Machine-learning estimates, not calculations

* orthorhombic perovskite NdScO$_{3}$ (001)/loellingite FeAs$_{2}$ (001) junction: ML-estimated r2SCAN+rVV10 work of separation 1.62 J/m^2
* L12 VRh$_{3}$ (110)/tetragonal CaHCl (001) junction: ML-estimated r2SCAN+rVV10 (remark: this method failed a lab check: work of separation) work of separation 0.68 J/m^2
* C2/m Ti8Se3(001) on Fm-3m Pd(110): ML-estimated r2SCAN+rVV10 work of separation 4.2 J/m^2
* hexagonal NbAu$_{2}$ (11$\bar{2}$0)/hexagonal WC (11$\bar{2}$0) junction: ML-estimated r2SCAN+rVV10 work of separation 4.36 J/m^2
* Fm-3m DyH2(111) on Pnma SrCaGe(101): ML-estimated r2SCAN+rVV10 (remark: this method failed a lab check: work of separation) work of separation 1.01 J/m^2
* cubic MnS (100)/trigonal SrMg$_{2}$N$_{2}$ (10$\bar{1}$1) junction: ML-estimated r2SCAN+rVV10 work of separation 1.02 J/m^2
* orthorhombic Pd$_{7}$Se$_{4}$ (110)/face-centered cubic Th (111) junction: ML-estimated r2SCAN+rVV10 work of separation 3.44 J/m^2
* cubic CoSi$_{2}$ (111)/body-centered cubic K (100) junction: ML-estimated r2SCAN+rVV10 work of separation 1.15 J/m^2
* cubic Rb$_{3}$AuO (110)/orthorhombic ZnAs (010) junction: ML-estimated r2SCAN+rVV10 work of separation 0.51 J/m^2
* fcc Cu (111)/ζ-Fe2N-type W$_{2}$C (101) junction: ML-estimated r2SCAN+rVV10 work of separation 3.59 J/m^2
* Pt(111) on Li3PO4(010) (lithiophosphate structure): ML-estimated r2SCAN+rVV10 (remark: this method failed a lab check: a work of adhesion's change between two substrates) work of separation 0.75 J/m^2
* P-6m2 NbN(10-10) on Pnma YCuS2(100): ML-estimated r2SCAN+rVV10 (remark: this method failed a lab check: work of separation) work of separation 0.33 J/m^2
* cubic LaZn (100)/A15 W (100) junction: ML-estimated r2SCAN+rVV10 work of separation 4.07 J/m^2
* hexagonal Pt$_{2}$Ge (10$\bar{1}$0)/monoclinic MgGeO$_{3}$ (110) junction: ML-estimated r2SCAN+rVV10 (remark: this method failed a lab check: work of separation) work of separation 0.86 J/m^2
* hexagonal Zr$_{5}$Ge$_{3}$ (0001)/trigonal SrZn$_{2}$P$_{2}$ (0001) junction: ML-estimated r2SCAN+rVV10 (remark: this method failed a lab check: work of separation) work of separation 2.18 J/m^2
* NaTaO$_{3}$ (010) (orthorhombic perovskite structure)/W (110) interface: ML-estimated r2SCAN+rVV10 (remark: this method failed a lab check: a work of adhesion's change between two substrates) work of separation 0.9 J/m^2